Neural-network predictions for possibly hypothetical materials (not calculations).

Within ML-r2SCAN, the (101) surface of Be1 Ga1 N5 Si1 Y2 (space group No. 4) is found to have an ionization energy of 4.42 eV.
The (110) surface of Pt3Si2 (space group Cmcm) was studied in an ML model of the study of adsorption in HSE06+D4 (starting from r2SCAN's structures), where its HSE06+D4 adsorption energy of hydrogen equals -0.56 eV.